Estimates for ideal, clean interfaces

ML-estimated r2SCAN+rVV10 predicts that I-4 ZnIn2Te4(001) on Fm-3m PbSe(100) has a work of separation of 0.6 J/m².